Estimated by a model fitted to DFT

compound & symmetry & case & method & remark & result \\
\hline
β-Ga2O3 & C2/m & C on O's site next to interstitial C & ML-estimated HSE06 & shallow levels aren't counted & transition level above valence band (+2/+1) 2.51 eV \\
4H-SiC & P63mc & Sc on Si's site next to interstitial H & ML-estimated HSE06 & shallow levels aren't counted & transition level above valence band (0/-2) 2.62 eV \\
monoclinic zirconium(IV) oxide & - & boron–scandium complex (B_{Zr}–Sc_{Zr}) & estimated HSE06 & shallow levels aren't counted & transition level above valence band (+1/0) 0.75 eV \\
monoclinic HfO2 & P21/c & B on Hf's site next to In on Hf's site & ML-HSE06 & shallow levels aren't counted & transition level above valence band (-3/-4) 5.61 eV \\
hafnon (hafnium(IV) silicate) & - & sulfur–vacancy complex (S_{O}–Va_{O}) & estimated HSE06 & shallow levels aren't counted & transition level above valence band (-2/-3) 6.73 eV \\
rock-salt magnesium monoxide & - & fluorine–potassium complex (F_{O}–K_{i}) & estimated HSE06 & shallow levels aren't counted & transition level above valence band (+2/0) 6.18 eV \\
rutile SnO2 & P42/mnm & Al on Sn's site next to interstitial Cr & surrogate HSE06 & shallow levels aren't counted & transition level above valence band (+1/0) 2.82 eV \\
α-gallium mononitride & - & cadmium–oxygen complex (Cd_{Ga}–O_{i}) & ML-HSE06 & shallow levels aren't counted & transition level above valence band (+1/0) 0.36 eV \\
beta-trisilicon tetranitride & - & lutetium–magnesium complex (Lu_{Si}–Mg_{Si}) & ML-predicted HSE06 & shallow levels aren't counted & transition level above valence band (+1/0) 0.35 eV \\
diamond cubic elemental silicon & Fd-3m, cubic & silver–tin complex (Ag_{Si}–Sn_{Si}) & ML-estimated HSE06 & shallow levels aren't counted & transition level above valence band (+1/0) 0.2 eV \\
α-quartz GeO2 & P3121 & Se on O's site next to interstitial Mn & estimated HSE06 & shallow levels aren't counted & transition level above valence band (+2/+1) 2.72 eV \\
bixbyite diindium trioxide & - & beryllium–chlorine complex (Be_{In}–Cl_{O}) & surrogate HSE06 & shallow levels aren't counted & transition level above valence band (+1/0) 0.66 eV \\